Machine-learning estimates, not calculations

At the ML-estimated r2SCAN+rVV10 level, ZrTe3 (001) (P2_1/m) on top of Ba2ZrO4 (001) (I4/mmm) (remark: this method failed a lab check: work of separation) shows a W_sep of 0.43 J m⁻².

According to ML-estimated r2SCAN+rVV10, WC (10-10) (P-6m2) on top of Ge (100) (Fd-3m) (remark: this method failed a lab check: work of separation) has a W_sep of 2.96 J m⁻².

According to ML-estimated r2SCAN+rVV10, Sr2PdO3 (001) (Immm) on top of SrMg2As2 (0001) (P-3m1) has a W_sep of 1.18 J m⁻².

According to ML-estimated r2SCAN+rVV10, SrHg (100) (Pm-3m) on top of W (100) (Im-3m) has a W_sep of 2.36 J m⁻².

At the ML-estimated r2SCAN+rVV10 level, Zr (10-11) (P6_3/mmc) on top of RhSi (111) (P2_13) shows a W_sep of 4.62 J m⁻².

At the ML-estimated r2SCAN+rVV10 level, Rb2O (111) (Fm-3m) on top of CaO (100) (Fm-3m) shows a W_sep of 0.22 J m⁻².

According to ML-estimated r2SCAN+rVV10, MgB2 (10-11) (P6/mmm) on top of Y5Ge3 (10-10) (P6_3/mcm) has a W_sep of 2.78 J m⁻².

At the ML-estimated r2SCAN+rVV10 level, W5Si3 (100) (I4/mcm) on top of In (001) (I4/mmm) shows a W_sep of 2.01 J m⁻².

At the ML-estimated r2SCAN+rVV10 level, AgInSe2 (101) (I-42d) on top of ThO2 (111) (Fm-3m) shows a W_sep of 0.42 J m⁻².

According to ML-estimated r2SCAN+rVV10, KCl (110) (Fm-3m) on top of CrSi2 (10-10) (P6_222) has a W_sep of 1.09 J m⁻².

At the ML-estimated r2SCAN+rVV10 level, Im-3m Nb(110) on Fm-3m YB12(110) shows a W_sep of 4.79 J m⁻².

At the ML-estimated r2SCAN+rVV10 level, Ta (110) on CaTiO3 (001) (remark: this method failed a lab check: a work of adhesion's change between two substrates) shows a W_sep of 2.23 J m⁻².

According to ML-estimated r2SCAN+rVV10, HfTe2 (0001) (P-3m1) on top of Cu (110) (Fm-3m) has a W_sep of 1.13 J m⁻².

According to ML-estimated r2SCAN+rVV10, Ca(001) on TiN(110) (rock salt structure) (remark: this method has passed no lab check, and failed one on pairs that react) has a W_sep of 2.52 J m⁻².

At the ML-estimated r2SCAN+rVV10 level, TiSi2 (010) (Fddd) on top of Ag (100) (Fm-3m) shows a W_sep of 2.02 J m⁻².

According to ML-estimated r2SCAN+rVV10, Sr3SnO (100) (Pm-3m) on top of TiAl (001) (P4/mmm) has a W_sep of 2.05 J m⁻².

At the ML-estimated r2SCAN+rVV10 level, Na (110) on W2C (111) (remark: this method has passed no lab check, and failed one on pairs that react) shows a W_sep of 1.43 J m⁻².

According to ML-estimated r2SCAN+rVV10, AuZn (110) (Pm-3m) on top of AlP (110) (F-43m) (remark: this method failed a lab check: work of separation) has a W_sep of 1.45 J m⁻².

According to ML-estimated r2SCAN+rVV10, GaAs (110) (F-43m) on top of TlInS2 (10-12) (P6_3/mmc) has a W_sep of 0.66 J m⁻².

According to ML-estimated r2SCAN+rVV10, Li (111) (Im-3m) on top of SrO (100) (Fm-3m) (remark: this method failed a lab check: work of separation) has a W_sep of 0.93 J m⁻².

At the ML-estimated r2SCAN+rVV10 level, PrMg2 (110) (Fd-3m) on top of TaSb2 (001) (C2/m) shows a W_sep of 2.58 J m⁻².

According to ML-estimated r2SCAN+rVV10, R-3m Y2C(0001) on P6/mmm TiB2(10-11) has a W_sep of 2.84 J m⁻².

According to ML-estimated r2SCAN+rVV10, Fe3O4 (110) (Fd-3m) on top of Ga2O3 (100) (C2/m) (remark: this method failed a lab check: work of separation) has a W_sep of 1.06 J m⁻².

At the ML-estimated r2SCAN+rVV10 level, P63/mmc Os(0001) on Pbam Ru5Si3(100) shows a W_sep of 5.08 J m⁻².

At the ML-estimated r2SCAN+rVV10 level, P21/m Ir4Si5(100) on I-42d CuInS2(101) (remark: this method failed a lab check: work of separation) shows a W_sep of 1.26 J m⁻².

At the ML-estimated r2SCAN+rVV10 level, Co2AlSi2 (11-20) (P-3m1) on top of Ir (111) (Fm-3m) shows a W_sep of 4.6 J m⁻².

According to ML-estimated r2SCAN+rVV10, MoTe2 (001) (P2_1/m) on top of CdTe (110) (F-43m) (remark: this method failed a lab check: work of separation) has a W_sep of 0.24 J m⁻².

According to ML-estimated r2SCAN+rVV10, Co2MnGa (110) (Fm-3m) on top of B (11-20) (R-3m) (remark: this method failed a lab check: work of separation) has a W_sep of 3.43 J m⁻².

According to ML-estimated r2SCAN+rVV10, Pnma SrRuO3(100) on Fd-3m NdPt2(110) has a W_sep of 3.62 J m⁻².

According to ML-estimated r2SCAN+rVV10, Ti2AlC (0001) (P6_3/mmc) on top of YCu5 (10-10) (P6/mmm) has a W_sep of 3.56 J m⁻².

At the ML-estimated r2SCAN+rVV10 level, CoAl (110) on SrMoO3 (110) (remark: this method has passed no lab check, and failed one on pairs that react) shows a W_sep of 1.92 J m⁻².

At the ML-estimated r2SCAN+rVV10 level, AgLaOS (001) (P4/nmm) on top of PbBi2S4 (001) (Pnma) shows a W_sep of 1.02 J m⁻².